Surrogate-model predictions

Calculations on substitutional antimony on the silicon site neighboring substitutional tin on the silicon site in β-silicon nitride [P6_3/m] with estimated HSE06 hybrid DFT (remark: shallow levels aren't counted) yield an ε(-/+) − Ev of 3.41 eV.
Calculations on substitutional selenium on the sulfur site neighboring substitutional tin on the zinc site in cubic zinc sulfide with ML-estimated HSE06 hybrid DFT (remark: shallow levels aren't counted) yield an ε(0/2+) − Ev of 1.86 eV.